Machine-learning estimates, not calculations

Ccce AuSn4(010) on I4/mmm In(001) by surrogate r2SCAN+rVV10 => work of separation 0.83 J/m²
Pm-3m TiRu(111) on I4/mcm TlInTe2(100) by surrogate r2SCAN+rVV10 (remark: this method failed a lab check: work of separation) => work of separation 2.36 J/m²
monoclinic molybdenum dioxide (010)/hexagonal hafnium diboride (0001) junction by surrogate r2SCAN+rVV10 => work of separation 4.33 J/m²
tetragonal tantalum dioxide (110)/hexagonal titanium monoselenide (10-10) junction by surrogate r2SCAN+rVV10 => work of separation 1.75 J/m²